These calculated values have been blurred a little, so none is exact

At the approximate HSE06 level, Ga on Hf's site next to Si on Hf's site in HfZrO4 (Pc) (an ordered alloy) shows an E_bind (Fermi level in the middle of the gap, > 0 is attractive) of 0.82 eV. According to approximate HSE06, the V(As)-Mg(Ga) associate in gallium arsenide (GaAs) has an ε(-1/-2) − E_v of 1.36 eV. At the approximate HSE06 level, the Zr(Sc)-N(O) associate in cubic scandium oxide shows an ε(+1/0) − E_v of 1.31 eV. At the approximate HSE06 level, Si on B's site next to a vacancy of B in h-BN (P63/mmc) (remark: Si_B–v_B(-3) may not be converged) shows an ε(-2/-3) − E_v of 5.24 eV. At the approximate HSE06 level, the Ta(Hf)-C(O) associate in monoclinic hafnium oxide (P21/c, no. 14) shows an E_c − ε(+4/+3) of 3.05 eV. According to approximate HSE06, the S(Si)-In(Si) associate in silicon (Si) has an ε(+1/0) − E_v of 0.77 eV. At the approximate HSE06 level, the V(Ge)-P(Si) associate in zinc-blende SiGe (F-43m, no. 216) (atomically ordered alloy) (remark: P_Si–v_Ge(-2) can rearrange into a lower defect; P_Si(+1) can rearrange into a lower defect; v_Ge(-3) can rearrange into a lower defect) shows an E_bind ((P(Si)–V(Ge))^{-2} formed from P(Si)^{+1} + V(Ge)^{-3}, > 0 is attractive) of 1.27 eV. According to approximate HSE06, Si on As's site next to interstitial H in cubic BAs (F-43m) has an E_bind ((Si(As)–H(i))^{0} formed from Si(As)^{-1} + H(i)^{+1}, > 0 is attractive) of 2.19 eV.